Task: estimate the ML-DFT-r2SCAN result for a Ca2Ni7ZnAs3(112) slab (I-4m2, no. 119).
Answer: surface energy 1.26 J m⁻²